# Approximate values from a learned model for materials that may not exist

## junction between In₀.₁₂₅Al₀.₈₇₅As₀.₁₂₅Sb₀.₈₇₅ and In₀.₅Al₀.₅As₀.₉₃₇₅Sb₀.₀₆₂₅ on InAs₀.₉₃₇₅Sb₀.₀₆₂₅(001)
ML-HSE06 with spin–orbit coupling results
remark: this method failed a lab check
valence band lineup (In₀.₁₂₅Al₀.₈₇₅As₀.₁₂₅Sb₀.₈₇₅ measured from In₀.₅Al₀.₅As₀.₉₃₇₅Sb₀.₀₆₂₅): 0.25 eV

## AlSb/In0.875Ga0.125As0.375P0.625 on AlAs0.25Sb0.75(001)
ML-HSE06 with spin–orbit coupling results
remark: this method failed a lab check
valence band lineup (AlSb measured from In₀.₈₇₅Ga₀.₁₂₅As₀.₃₇₅P₀.₆₂₅): 0.41 eV

## junction between In₀.₆₂₅Ga₀.₃₇₅As₀.₅₆₂₅P₀.₄₃₇₅ and InAs₁₋ₓPₓ (x = 0.9375) on In₀.₃₇₅Al₀.₆₂₅As(001)
ML-HSE06 with spin–orbit coupling results
remark: this method failed a lab check
valence band lineup (In₀.₆₂₅Ga₀.₃₇₅As₀.₅₆₂₅P₀.₄₃₇₅ measured from InAs₀.₀₆₂₅P₀.₉₃₇₅): 0.21 eV

## junction between silicon and InₓAl₁₋ₓAs (x = 0.8125) on Ge(110)
ML-HSE06 with spin–orbit coupling results
remark: this method failed a lab check
valence band lineup (Si measured from In₀.₈₁₂₅Al₀.₁₈₇₅As): -0.33 eV